Machine-learning estimates, not calculations

According to ML-estimated r2SCAN+rVV10, P63/mmc Ti2AlN(0001) on Pnma HfSi(001) has a work of interfacial separation of 3.74 J/m^2. At the ML-estimated r2SCAN+rVV10 level, I41/a HfGeO4(001) on Cmmm CdUO4(010) shows a work of interfacial separation of 1.03 J/m^2. At the ML-estimated r2SCAN+rVV10 level, a PrHg(110)/Bi2Te3(0001) stack (remark: this method failed a lab check: work of separation) shows a work of interfacial separation of 1.23 J/m^2. According to ML-estimated r2SCAN+rVV10, Sr(001) on KCl(110) (rock salt structure) (remark: this method failed a lab check: a work of adhesion's change between two substrates) has a work of separation (WoS) of 0.36 J/m^2.